HoBr$_4$ is characterized by a room-temperature ML-estimated bandgap of 4.1 electron volts. NdNbS$_4$ is characterized by a room-temperature ML-estimated bandgap of 1.9 electron volts. Na2Co3H6S3O16 is characterized by a room-temperature ML-estimated average volume per atom of 10.4 Å³ per atom. Ti$_2$SnSe is characterized by a room-temperature ML-estimated bulk modulus of 121 GPa. Ba$_4$Sb$_3$BrO$_8$ is characterized by a room-temperature ML-estimated bandgap of 3.4 electron volts. Zn$_{0.15}$Be$_{0.85}$O is characterized by a room-temperature ML-estimated bandgap of 8.4 electron volts. ZrNi$_6$Si$_6$ is characterized by a room-temperature ML-estimated average volume per atom of 12.8 Å³ per atom. K$_{0.75}$Cs$_{0.25}$Br is characterized by a room-temperature ML-estimated bandgap of 6.8 electron volts.